Rough figures, taken from calculations and perturbed at random

wurtzite GaN (P63mc), single C atom replacing Ga as a nearest neighbour of In substituting for Ga | approximate HSE06 | binding energy of the complex formed via C_Ga(+2) + In_Ga(0) → C_Ga–In_Ga(+2) 0.56 eV
monoclinic HfO2 (P21/c), S on O's site next to Zr on Hf's site | approximate HSE06 | distance of the 0/-1 level below the conduction band 0.34 eV